None of the values below was calculated or measured; each is a machine-learned estimate of what the named method would yield. Some random noise has been added.

This section concerns vanadium on Si's site next to interstitial Sc in diamond cubic Si (Fd-3m), whose binding energy (positive if they attract) (between neutral defects) in ML-estimated HSE06 is 1.52 eV.
The ML-estimated r²SCAN result for the impurity-modified work of separation of the Pb(001)/LiNbO3(11-20) (lithium niobate structure) boundary decorated with H impurities at 8.6e14 cm⁻² (remark: not checked against measurements) is 0.02 J m-2.
In this work, the complex binding energy (neutral defects, isolated defects minus complex) for a zinc–tellurium divacancy (V_{Zn}–V_{Te}) in ZnTe (No. 216) at the ML-estimated HSE06 level is 3.5 eV.
The ML-estimated HSE06 result for the binding energy (neutral pair from neutral constituents, positive if bound) of an interstitial Ru atom complexed with an interstitial Cr atom in diamond cubic Si is 1.2 eV.
Question: For interstitial Co at the junction of TaPd3 and Ge(111) (remark: an idealized interface), what is the best-site segregation energy (interface minus semiconductor interior) in ML-estimated r²SCAN? Answer: about -3.0 eV.
Q: What is the ML-estimated r2SCAN+rVV10 impurity-modified work of separation for the RuAl(110)/MoB(112) (α-MoB structure) boundary decorated with an amount of B equivalent to 0.17 ML (remark: this method has passed no lab check, and failed one on pairs that react)? A: 4.6 J m-2.
Evaluating the binding energy of the complex (neutral defects, > 0 is attractive) for the Au-Cl pair (Auᵢ–Clᵢ) in bromellite (beryllium oxide) with ML-estimated HSE06 gives about 1.28 eV.
In ML-estimated r²SCAN, the segregation energy (best interface site versus semiconductor bulk, negative values favour pile-up) associated with an interface between Pb and SiGe(110) containing the Bi_Si substitutional defect (remark: an idealized interface) is -1.9 eV.
The ML-estimated HSE06 number for the overall binding energy of a vacancy decorated with two Zn and two Sb on adjacent substitutional sites in diamond cubic Si (remark: all defects neutral) is 7.0 eV.
The ML-estimated r²SCAN number for the work of separation (relaxed separated slabs minus the joined interface, per unit area, with the impurity on its preferred side) of Nb(110) on NbO(110) (niobium monoxide structure) with 1.0e15 Ti atoms per square centimetre between them (remark: not checked against measurements) is 4.0 J m-2.
Within ML-estimated r²SCAN, the segregation energy per atom (most stable interface position minus a position inside the semiconductor) for an extra vanadium atom between lattice sites where PtIn2 meets Ge(001) (remark: an idealized interface) comes to about -2.35 eV.
For Sb on a host lattice site at the interface that Si(001) forms with Cr (remark: an idealized interface), the segregation energy (best interface site versus semiconductor bulk, negative values favour pile-up) at the ML-estimated r²SCAN level of theory is -0.3 eV.
Checked the ML-estimated r²SCAN segregation energy (final minus initial energy as the dopant leaves the semiconductor interior for the best interface site) for substitutional C on the Si site where Pt3Si (cementite type) meets SiGe(110) (remark: an idealized interface) and got -0.6 eV.
